These calculated values have been blurred a little, so none is exact.

In approximate HSE06 hybrid DFT, the three-dimensional migration energy associated with interstitial Cu diffusion in corundum Al2O3 (q = +2, unpaired electrons: 1) is 1.95 eV.
We consider Au migration by the interstitial mechanism in ZrSiO4 (I41/amd, zircon-type, charge +1), for which the approximate r2SCAN meta-GGA migration barrier height along [0 0 1] is 0.2 eV.
The three-dimensional migration energy for interstitial Ge diffusion in 3C-SiC (q = +4), according to approximate HSE06 hybrid DFT, is about 3.4 eV.
Approximate r2SCAN meta-GGA puts the three-dimensional migration energy for Mg migration by the vacancy mechanism in GaAs (F-43m, zinc-blende, on Ga's site, paired with a vacancy of Ga, charge -4) (remark: The guest and the vacancy have formal charges of one sign, so they may repel, and be kept together only by the definition; In r2SCAN a form with the empty site further from the guest, or the host further rearranged, lies up to 0.2 eV below the lowest compact form; The r2SCAN search in 216 sites also met a path whose top is at only about 1.8 eV) at about 1.9 eV.
